Estimates, from a fitted model

Columns: ML-estimated thermal conductivity [W/(m K)]; ML-estimated volume per atom V₀ [Å³]
Ba4Sm2Gd2In2S13 | 0.87, 25.6
BaGaF3 | 1.64, 17.88
Zr0.1Hf0.9O2 | 4.99, 11.42
Sr3As2 | 1.51, 32.3
TbI2BrO6 | 1.02, 17.63
Gd0.96Sc0.04NiAu | 14.7, 18.90
RbKTe | 1.40, 45.7
TeGa2S6 | 1.76, 24.1